Estimated by a model fitted to DFT

The nearest-neighbour configuration of substitutional Ge on the Ga site and C on the As sublattice in zinc-blende GaAs [F-43m] was studied in surrogate HSE06, where its binding energy of the complex formed via C_As(-1) + Ge_Ga(+1) → C_As–Ge_Ga(0) equals 0.34 eV. B on Zr's site next to La on Zr's site in HfZrO4 [Pc] (an ordered alloy) was studied in ML-HSE06, where its binding energy (positive if they attract) (B_Zr(0) + La_Zr(0) → B_Zr–La_Zr(0)) equals 1.57 eV. Within surrogate HSE06, S in place of one N atom beside C in place of one N atom in β-Si3N4 is found to have a binding energy (positive if they attract) (C_N(-1) + S_N(+1) → C_N–S_N(0)) of 0.81 eV. Within ML-predicted HSE06, one C atom in place of a host Hf atom adjacent to substitutional Si on the Hf site in HfO2 [Pca21] is found to have a binding energy for E_F pinned at the host's own trapped hole's level of 0.95 eV. The nearest-neighbour configuration of Zr on the Ge sublattice and one S atom in place of a host O atom in alpha-quartz GeO2 [P3121] was studied in surrogate HSE06, where its binding energy in the neutral charge state equals -0.19 eV. A nearest-neighbor pair of hafnium on the gallium site and fluorine replacing an oxygen atom in crystalline InGaZnO4, with Ga and Zn ordered in rows was studied in estimated HSE06, where its association energy for F_O(+1) + Hf_Ga(+1) → F_O–Hf_Ga(+2) equals -0.3 eV. Within surrogate HSE06, substitutional Re on the Al site and Lu substituting for La on neighbouring sites in rhombohedral LaAlO3 is found to have a defect-pair binding energy for Lu_La(0) + Re_Al(+3) → Lu_La–Re_Al(+3) of 0.11 eV. Within ML-predicted HSE06, the Be_Zr-Cu_i pair in monoclinic ZrO2 [P21/c] is found to have a binding energy (positive if they attract) (Be_Zr(-2) + Cu_i(-1) → Be_Zr–Cu_i(-3)) of 0.72 eV. Within ML-HSE06, the Bi_C-N_C pair in C [Fd-3m] is found to have a binding energy with the Fermi level at the valence band's top of 0.15 eV. A Pt_Si substitution beside substitutional N on the C sublattice in 4H-SiC was studied in ML-HSE06, where its pair binding energy at total charge -1 equals 1.87 eV. Na on Al's site next to Zn on Al's site in zinc-blende AlAs [F-43m] was studied in ML-HSE06, where its defect-pair binding energy for Na_Al(-2) + Zn_Al(-1) → Na_Al–Zn_Al(-3) equals -0.71 eV. A Si atom occupying an O site paired with a Cr_i interstitial in hexagonal La2O3 was studied in estimated HSE06, where its neutral-state association energy equals 1.84 eV. A complex of Cu at a site normally held by Al and Cu occupying one Al site at nearest-neighbour separation in θ-Al2O3 was studied in estimated HSE06, where its defect-pair binding energy for Cu_Al(-2) + Cu_Al(-2) → Cu_Al–Cu_Al(-4) equals -1.53 eV. Within ML-estimated HSE06, a nearest-neighbor pair of magnesium at a zinc site and carbon substituting for oxygen in wurtzite ZnO is found to have a stabilization energy of the pair in C_O(-1) + Mg_Zn(0) → C_O–Mg_Zn(-1) of -0.26 eV. A complex of Y in place of one Ga atom and an extra, interstitial Cu atom in wurtzite GaN was studied in surrogate HSE06, where its binding energy of the complex formed via Y_Ga(0) + Cu_i(+1) → Y_Ga–Cu_i(+1) equals 0.28 eV. Within ML-predicted HSE06, Al on Mo's site next to Si on Mo's site in bulk 2H-MoS2 is found to have an association energy for Al_Mo(-1) + Si_Mo(0) → Al_Mo–Si_Mo(-1) of 0.39 eV. Within ML-predicted HSE06, Ta occupying one In site immediately neighbouring an extra Co atom between lattice sites in bixbyite In2O3 is found to have a binding energy of the complex formed via Ta_In(+2) + Co_i(+2) → Ta_In–Co_i(+4) of -1.49 eV. Within ML-predicted HSE06, the S_O-Na_i complex in bixbyite Y2O3 is found to have a reaction energy gain for S_O(+4) + Na_i(+1) → S_O–Na_i(+5) of -0.87 eV. Within estimated HSE06, the Li_Cu-Mo_Cu complex in cuprite (Cu2O) is found to have a neutral binding energy of 0.05 eV. Within ML-estimated HSE06, the Cu_i defect and a vacancy on the O sublattice on neighbouring sites in alpha-quartz SiO2 [P3221] is found to have a binding energy (positive if they attract) (v_O(0) + Cu_i(0) → v_O–Cu_i(0)) of 1.78 eV. Interstitial F next to interstitial Si in silicon was studied in ML-HSE06, where its equilibrium binding energy at the conduction band's bottom equals 1.61 eV. Within ML-predicted HSE06, Cl substituting for N directly beside Hf on the Al sublattice in 2H-AlN is found to have a binding energy for E_F pinned at the valence band's top of -1.23 eV. A single C atom replacing O next to an interstitial Ni atom in rutile SnO2 was studied in ML-HSE06, where its association energy for C_O(-1) + Ni_i(+1) → C_O–Ni_i(0) equals 1.74 eV. The Si monovacancy adjacent to Fe at a site normally held by Hf in hafnon, HfSiO4 was studied in ML-predicted HSE06, where its charge-conserving binding energy for Fe_Hf(-1) + v_Si(0) → Fe_Hf–v_Si(-1) equals 0.64 eV.